## Ca2LaAu (Pnma)
ML-DFT (r2SCAN) results
lowest plasmon: 10 eV

## GaHf5S8 (C2/m)
ML-DFT (r2SCAN) results
lowest plasmon: 19 eV

## PdPtBi (C2/m)
ML-DFT (r2SCAN) results
lowest plasmon: 13 eV

## Ga2 Mg2 Pd1 (C2/m)
ML-DFT (r2SCAN) results
lowest plasmon: 13 eV

## Ta1 V3 W2 (Cmmm)
ML-DFT (r2SCAN) results
lowest plasmon: 14 eV

## Sc5MgZn3 (P63/mcm)
ML-DFT (r2SCAN) results
lowest plasmon: 13 eV

## Ta5Ru6Ge (Immm)
ML-DFT (r2SCAN) results
lowest plasmon: 19 eV

## C2 Nb3 Ni2 (C2/m)
ML-DFT (r2SCAN) results
lowest plasmon: 20 eV

## Mo2 Rh1 Te4 (C2/m)
ML-DFT (r2SCAN) results
lowest plasmon: 20 eV

## Cu1 Ga4 Mg2 Pt1 (Amm2)
ML-DFT (r2SCAN) results
lowest plasmon: 15 eV

## Au4 Cs1 Hf4 Li1 O2 Zn6 (Amm2)
ML-DFT (r2SCAN) results
lowest plasmon: 11 eV

## Cu9 Ge4 (Cmcm)
ML-DFT (r2SCAN) results
lowest plasmon: 16 eV